{"formula": "lead(111) on tin dioxide (110)", "xc": "ML-r²SCAN+rVV10", "remark": "this method failed a lab check", "work of separation [J/m²]": 1.06}
{"formula": "cobalt(0001) on magnesium aluminate (001)", "xc": "ML-r²SCAN+rVV10", "remark": "this method failed a lab check", "work of separation [J/m²]": 0.89}
{"formula": "Ir(111) on MoN(0001) (δ-MoN structure)", "xc": "ML-r²SCAN+rVV10", "remark": "this method failed a lab check", "work of separation [J/m²]": 3.28}
{"formula": "Re(0001) on Ti2N(110) (anti-rutile structure)", "xc": "ML-r²SCAN+rVV10", "remark": "this method failed a lab check", "work of separation [J/m²]": 3.88}
{"formula": "palladium(001) on platinum silicide (210)", "xc": "ML-r²SCAN+rVV10", "remark": "this method failed a lab check", "work of separation [J/m²]": 3.68}
{"formula": "rhodium(111) on Ta-terminated ditantalum boride (001)", "xc": "ML-r²SCAN+rVV10", "remark": "this method failed a lab check", "work of separation [J/m²]": 6.14}
{"formula": "RuAl(110) on Nb2O5(100) (B-type pentoxide structure)", "xc": "ML-r²SCAN+rVV10", "remark": "this method failed a lab check", "work of separation [J/m²]": 1.46}
{"formula": "silver(001) on tantalum disilicide (0001)", "xc": "ML-r²SCAN+rVV10", "remark": "this method failed a lab check", "work of separation [J/m²]": 2.32}
{"formula": "AgMg(110) on La-terminated lanthanum oxyorthosilicate (010)", "xc": "ML-r²SCAN+rVV10", "remark": "this method failed a lab check", "work of separation [J/m²]": 0.93}
{"formula": "platinum(001) on boron oxide (01−11)", "xc": "ML-r²SCAN+rVV10", "remark": "this method failed a lab check", "work of separation [J/m²]": 0.42}
{"formula": "antimony(0001) on ruthenium dioxide (110)", "xc": "ML-r²SCAN+rVV10", "remark": "this method failed a lab check", "work of separation [J/m²]": 1.21}
{"formula": "copper(001) on lithium metasilicate (100)", "xc": "ML-r²SCAN+rVV10", "remark": "this method failed a lab check", "work of separation [J/m²]": 0.54}